Estimates from a network trained on simulations (not simulated directly):

(100)-oriented Au1 C2 K1 surface (P4/mmm); ML-DFT (r2SCAN); ionization potential 3.9 eV
(101)-oriented I4 Na2 Se1 surface (I4/m); ML-r2SCAN+rVV10; ionization potential 6.1 eV
(11-1)-oriented Bi1 O2 S1 Sb1 surface (P21); ML-DFT (r2SCAN); ionization potential 5.2 eV
(001)-oriented Cl2 S1 surface (P212121); ML-r2SCAN+D4; ionization potential 6.5 eV
(11-20)-oriented Ir1 O3 Sc1 surface (R3c); ML-DFT (r2SCAN); ionization potential 5.0 eV
(111)-oriented K2 Mg1 Te5 surface (I4/mcm); ML-DFT (r2SCAN); ionization potential 4.3 eV
(001)-oriented Li1 Sc1 Te2 surface (P-421m); ML-r2SCAN+rVV10; ionization potential 4.7 eV
(011)-oriented Bi2 O1 S2 surface (P-1); ML-r2SCAN+rVV10; ionization potential 5.4 eV